Surrogate-model predictions

Task: estimate the ML-HSE result for a nearest-neighbor K_i–C_Si pair in 4H-carborundum.
Answer: binding energy of the complex for C_Si⁰ + K_i¹⁺ ⇌ (C_Si-K_i)¹⁺ (energy cost of separating the pair) 0.42 eV

Task: estimate the ML-HSE result for interstitial Ta (Ta_i) diffusion in bixbyite diindium trioxide (triply positive).
Answer: migration barrier 1.89 eV

Q: What does estimated HSE give for a nearest-neighbor P_Zr–P_O pair in monoclinic ordered Hf0.5Zr0.5O2 [Pc, monoclinic] (ordered alloy) (remark: shallow levels aren't counted)?
A: The (2+/0) charge transition level below the CBM is 2.99 eV.

Task: estimate the surrogate HSE result for a nearest-neighbor Zr_La–Li_La pair in A-type lanthanum sesquioxide (remark: shallow levels aren't counted).
Answer: (1-/3-) charge transition level above the VBM 4.96 eV

Q: What does estimated HSE give for a nearest-neighbor Cl_S–As_S pair in 2H-moly disulfide [P63/mmc, hexagonal]?
A: The binding energy of the complex for As_S¹⁻ + Cl_S⁰ ⇌ (As_S-Cl_S)¹⁻ (energy cost of separating the pair) is 0.06 eV.

Q: What does ML-predicted HSE give for a nearest-neighbor Co_i–Sr_Ga pair in hexagonal gallium mononitride?
A: The binding energy of the complex for Fermi level in the middle of the gap (energy cost of separating the pair) is 1.1 eV.

Q: What does ML-HSE give for a nearest-neighbor F_i–B_Ga pair in zinc blende gallium monophosphide [F-43m, cubic] (remark: shallow levels aren't counted)?
A: The (1+/0) charge transition level below the CBM is 1.66 eV.

Q: What does ML-estimated r²SCAN give for interstitial P (P_i) diffusion in rutile titanium(IV) oxide (singly negative)?
A: The migration barrier is 1.18 eV.